compound  method  remark  result
β-Ga2O3/β-Al1.25Ga0.75O3 on β-Y2O3(010)  an ML model of a dielectric-dependent hybrid+SOC  this method failed a lab check  electron barrier from β-Ga2O3 into β-Al1.25Ga0.75O3 1.3 eV
β-Ga0.75Al1.25O3/β-In0.25Al0.75GaO3 heterojunction grown on β-AlGaO3(−201)  an ML model of a dielectric-dependent hybrid+SOC  this method failed a lab check  electron barrier from β-Al1.25Ga0.75O3 into β-Al0.75In0.25GaO3 -0.6 eV
PbHfO3/Sr0.5Pb0.5TiO3 on PbTiO3(001)  an ML model of a dielectric-dependent hybrid+SOC  this method failed a lab check  electron barrier from PbHfO3 into Sr0.5Pb0.5TiO3 -0.5 eV
PbTiO3/Bi0.5Y0.5ScO3 heterojunction grown on Ba0.5Sr0.5TiO3(001)  an ML model of a dielectric-dependent hybrid+SOC  this method failed a lab check  electron barrier from PbTiO3 into Y0.5Bi0.5ScO3 1.7 eV
SrSn0.25Zr0.75O3/PbSn0.75Hf0.25O3 heterojunction grown on SrZr0.75Sn0.25O3(001)  an ML model of a dielectric-dependent hybrid+SOC  this method failed a lab check  electron barrier from SrZr0.75Sn0.25O3 into PbHf0.25Sn0.75O3 -1.6 eV
BaGe0.5Ti0.5O3/Sr0.5Ba0.5TiO3 heterojunction grown on Ba0.5Sr0.5TiO3(001)  an ML model of a dielectric-dependent hybrid+SOC  this method failed a lab check  electron barrier from BaTi0.5Ge0.5O3 into Ba0.5Sr0.5TiO3 -0.9 eV
PbZrO3/Y0.5Bi0.5Al0.25Sc0.75O3 heterojunction grown on PbSnO3(001)  an ML model of a dielectric-dependent hybrid+SOC  this method failed a lab check  electron barrier from PbZrO3 into Y0.5Bi0.5Al0.25Sc0.75O3 0.5 eV
β-Al1.5In0.25Ga0.25O3/β-AlGaO3 heterojunction grown on β-Al0.5In0.5GaO3(010)  an ML model of a dielectric-dependent hybrid+SOC  this method failed a lab check  electron barrier from β-Al1.5In0.25Ga0.25O3 into β-AlGaO3 0.1 eV
Ba0.5Sr0.5Zr0.25Ge0.75O3/NaTaO3 heterojunction grown on La0.5Bi0.5YO3(001)  an ML model of a dielectric-dependent hybrid+SOC  this method failed a lab check  electron barrier from Ba0.5Sr0.5Zr0.25Ge0.75O3 into NaTaO3 0.1 eV
β-Al0.75Ga1.25O3/β-Al1.5In0.5O3 on β-Al0.75Ga1.25O3(010)  an ML model of a dielectric-dependent hybrid+SOC  this method failed a lab check  electron barrier from β-Al0.75Ga1.25O3 into β-Al1.5In0.5O3 -0.1 eV
Ag0.5K0.5NbO3/Pb0.5Sr0.5SnO3 heterojunction grown on SrTiO3(001)  an ML model of a dielectric-dependent hybrid+SOC  this method failed a lab check  electron barrier from K0.5Ag0.5NbO3 into Sr0.5Pb0.5SnO3 1.0 eV
β-AlGa0.5In0.5O3/β-Al0.75In0.5Ga0.75O3 heterojunction grown on β-Ga2O3(010)  an ML model of a dielectric-dependent hybrid+SOC  this method failed a lab check  electron barrier from β-AlIn0.5Ga0.5O3 into β-Al0.75In0.5Ga0.75O3 -0.1 eV